Within ML-r2SCAN+U, HfFeCr2O6 in P1, #1 (at 300 K) is found to have a median free path (heat carriers) of 78 nm.

Within ML-r²SCAN, B2SeS2 in I41md (at 300 K) is found to have a median free path (heat carriers) of 195 nm.

Within ML-r²SCAN, PdCa6O8 in Fm-3m, #225 (at 300 K) is found to have a median free path (heat carriers) of 65 nm.

Within ML-r²SCAN, Sn7Zn8CN16 in P1, #1 (at 300 K) is found to have a median free path (heat carriers) of 176 nm.